Output of a DFT surrogate for known or invented materials (not simulated directly)

crystal	symmetry	functional	net magnetic moment [μB per atom]
VLa	#129	ML-r2SCAN+rVV10	0.00